- non-crystalline SiMgYOx (Si:Mg:Y = 40:32:28): ML-HSE (remark: a learned potential made the glass) estimated bandgap with tail states 5.50 eV